A fitted model's guesses for real and hypothetical materials

| Compound | Symmetry | Functional | Result |
|---|---|---|---|
| NaMgF3 | #221 | ML-r2SCAN | Poisson ratio 0.25 |
| Sr4GeSeI2 | #10 | ML-r2SCAN shifted to the HSE06 gap+SOC | ideal solar cell efficiency for a 0.5 μm thick absorber with direct absorption only 14 % |